Surrogate-model predictions

CrB-type TaB(111)/orthorhombic YFeO<sub>3</sub>(001) | ML-r²SCAN+rVV10 (remark: this method failed a lab check: work of separation) | work of separation 2.92 J/m²
Pm-3m ScAl3(110) on P6/mmm TaB2(0001) | ML-r²SCAN+rVV10 | work of separation 3.59 J/m²
cubic YZn(110)/orthorhombic Ir<sub>2</sub>Si(010) | ML-r²SCAN+rVV10 | work of separation 3.89 J/m²
P4/mmm CuAu(001) on R-3m MoB2(10-14) | ML-r²SCAN+rVV10 | work of separation 3.41 J/m²
fcc Co(110)/tetragonal Nb<sub>5</sub>Ge<sub>3</sub>(110) | ML-r²SCAN+rVV10 | work of separation 4.71 J/m²
rhombohedral Ni<sub>3</sub>Se<sub>2</sub>(01-12)/orthorhombic antiperovskite Sr<sub>3</sub>SiO(100) | ML-r²SCAN+rVV10 (remark: this method failed a lab check: work of separation) | work of separation 1.55 J/m²
Fm-3m Au(111) on R-3c AlF3(0001) | ML-r²SCAN+rVV10 (remark: this method failed a lab check: work of separation) | work of separation 0.31 J/m²
L12 NbIr<sub>3</sub>(110)/cubic LuPd(100) | ML-r²SCAN+rVV10 | work of separation 4.92 J/m²
C2/m TiO(20-1) on Fm-3m Ag(111) | ML-r²SCAN+rVV10 | work of separation 1.83 J/m²
cubic LuRh<sub>2</sub>(110)/cubic ZrB<sub>12</sub>(110) | ML-r²SCAN+rVV10 | work of separation 4.98 J/m²
Os(0001) on top of TiSi-terminated Mn5Si3-type Ti<sub>5</sub>Si<sub>3</sub>(0001) | ML-r²SCAN+rVV10 (remark: this method has passed no lab check, and failed one on pairs that react) | work of separation 5.28 J/m²
rutile IrO<sub>2</sub>(101)/tetragonal AgGaSe<sub>2</sub>(101) | ML-r²SCAN+rVV10 (remark: this method failed a lab check: work of separation) | work of separation 1.43 J/m²
orthorhombic ScGe(001)/tetragonal Hf<sub>3</sub>Si<sub>2</sub>(110) | ML-r²SCAN+rVV10 | work of separation 2.95 J/m²
cubic TiW(110) [bcc (110)]/orthorhombic AuSn<sub>4</sub>(010) | ML-r²SCAN+rVV10 | work of separation 2.89 J/m²
CsCl-type YbIn(111)/face-centered cubic Ag(111) | ML-r²SCAN+rVV10 | work of separation 1.9 J/m²
orthorhombic CoGe<sub>2</sub>(201)/tetragonal Zr<sub>3</sub>Te(110) | ML-r²SCAN+rVV10 | work of separation 4.72 J/m²
TiAl(101) on top of cubic perovskite-type SrMoO<sub>3</sub>(110) | ML-r²SCAN+rVV10 (remark: this method has passed no lab check, and failed one on pairs that react) | work of separation 2.78 J/m²
rhombohedral Pt<sub>2</sub>Te<sub>3</sub>(0001)/orthorhombic LaYO<sub>3</sub>(110) | ML-r²SCAN+rVV10 (remark: this method failed a lab check: work of separation) | work of separation 0.37 J/m²
hexagonal Nd<sub>2</sub>O<sub>3</sub>(0001)/trigonal MgBe<sub>2</sub>N<sub>2</sub>(0001) | ML-r²SCAN+rVV10 | work of separation 0.89 J/m²
Pu2C3-type Y<sub>2</sub>C<sub>3</sub>(100)/hexagonal Hf(0001) | ML-r²SCAN+rVV10 | work of separation 3.53 J/m²
hexagonal TaS<sub>2</sub>(0001)/orthorhombic Bi<sub>2</sub>TeO<sub>6</sub>(010) | ML-r²SCAN+rVV10 (remark: this method failed a lab check: work of separation) | work of separation 0.35 J/m²
Ag(001) on top of TiO<sub>2</sub>(110) (brookite type) | ML-r²SCAN+rVV10 (remark: this method failed a lab check: a work of adhesion's change between two substrates) | work of separation 0.77 J/m²
Pt(001) on O-ended PtCoO2(01−11) (delafossite structure) | ML-r²SCAN+rVV10 (remark: this method has passed no lab check, and failed one on pairs that react) | work of separation 2.29 J/m²
hexagonal Hf(10-11)/rhombohedral LiRhO<sub>2</sub>(0001) | ML-r²SCAN+rVV10 (remark: this method failed a lab check: work of separation) | work of separation 1.68 J/m²